formula & space group & case & method & remark & transition level above valence band (0/-1) [eV] \\
\hline
LuTaO4 & C2/c, #15 & native Ta interstitial & ML-r²SCAN with HSE06 band edges & further charges may be stable & 4.71 \\
Cs2S3 & Cmc2_1, #36 & Cs vacancy defect & ML-r²SCAN+rVV10 with HSE06 band edges & further charges may be stable & 0.93 \\
BaCuScTe2S & Cmcm, #63 & Ba vacancy defect & ML-HSE06 & further charges may be stable & 0.00 \\
BaTaF7 & P2_1/m, #11 & Li atom occupying a Ba lattice site & ML-r²SCAN with HSE06 band edges & further charges may be stable & 2.40 \\
LiCu3Al4Te8 & P-4, #81 & F atom occupying a Te lattice site & ML-r²SCAN with HSE06 band edges & further charges may be stable & 1.18 \\
YBS3O12 & C2/c, #15 & N atom occupying an O lattice site & ML-r²SCAN with HSE06 band edges & further charges may be stable & 2.91 \\
Li2HgSiTe2S2 & P-1, #2 & Li vacancy defect & ML-r²SCAN with HSE06 band edges & further charges may be stable & 0.44 \\
BaSiSe3 & Pnma & Se vacancy & ML-HSE06 & further charges may be stable & 2.37 \\
BaYCuSe3 & Cmcm, #63 & N atom occupying a Se lattice site & ML-DD-RSH-CAM & further charges may be stable & 0.52 \\
C18H15ClN2 & P-1, #2 & Cl vacancy defect & ML-HSE06 & further charges may be stable & 3.46 \\
YSbSe3 & P2_1/m, #11 & native Sb interstitial & ML-HSE06 & further charges may be stable & 1.02 \\
Cs3Y(PO4)2 & P21 & Mg on Y's site & ML-r²SCAN with HSE06 band edges & further charges may be stable & 1.90 \\
GaAlSb2 & P-4m2, #115 & Mg atom occupying a Sb lattice site & ML-r²SCAN+rVV10 with HSE06 band edges & further charges may be stable & 0.28 \\
Mg3Al2Si3O12 & Ia-3d, #230 & P atom occupying a Si lattice site & ML-r²SCAN with HSE06 band edges & further charges may be stable & 5.81 \\
Ti(SeO3)2 & P21/c & Al on Ti's site & ML-HSE06 & further charges may be stable & 0.55 \\
YVO4 & Cmcm & Mg on Y's site & ML-r²SCAN with HSE06 band edges & further charges may be stable & 1.17 \\
CdB4N2H4Cl2 & C2/m & H vacancy & ML-r²SCAN+rVV10 with HSE06 band edges & further charges may be stable & 3.14 \\
YInS3 & P2_12_12_1, #19 & S vacancy defect & ML-DD-RSH-CAM & further charges may be stable & 2.78 \\
Ag3In(IO3)6 & P-1, #2 & F atom occupying an O lattice site & ML-r²SCAN with HSE06 band edges & further charges may be stable & 2.19 \\
CsHfAsS & P21/m & S vacancy & ML-DD-RSH-CAM & further charges may be stable & 1.32 \\
Rb2LiDyBr6 & Fm-3m & Li vacancy & ML-r²SCAN+rVV10 with HSE06 band edges & further charges may be stable; 4f levels left out & 1.13 \\
MgBe2S3 & Cc, #9 & Ni atom occupying a Mg lattice site & ML-r²SCAN with HSE06 band edges & further charges may be stable & 2.77 \\
Ag2SnSe2S & Cmc2_1, #36 & S antisite on the Se site & ML-r²SCAN+rVV10 with HSE06 band edges & further charges may be stable & 0.96 \\
MgCd3O4 & P-43m, #215 & Li atom occupying a Cd lattice site & ML-r²SCAN with HSE06 band edges & further charges may be stable & 0.66 \\
CuGe2N3 & Cmc2_1, #36 & native N interstitial & ML-HSE06 & further charges may be stable & 1.23 \\
FeAs4 & C222_1, #20 & N atom occupying an As lattice site & ML-HSE06 & further charges may be stable & 1.12 \\
NaMnB5O9 & P2_1/c, #14 & Tl atom occupying a Mn lattice site & ML-r²SCAN with HSE06 band edges & further charges may be stable & 2.74 \\
In3AsP2 & Cc, #9 & Se atom occupying a P lattice site & ML-r²SCAN+rVV10 with HSE06 band edges & further charges may be stable & 1.46 \\
Lu2TiO5 & I-4, #82 & vanadium atom occupying a Lu lattice site & ML-HSE06 & further charges may be stable & 3.89 \\
NaMgRhH6 & P-31c & N on H's site & ML-HSE06 & further charges may be stable & 3.63 \\
Cu2HfTe2Se & C2/m, #12 & H in an interstitial position & ML-r²SCAN with HSE06 band edges & further charges may be stable & 0.31 \\
BaMg3TiN4 & Cm, #8 & K atom occupying a Ba lattice site & ML-HSE06 & further charges may be stable & 0.42 \\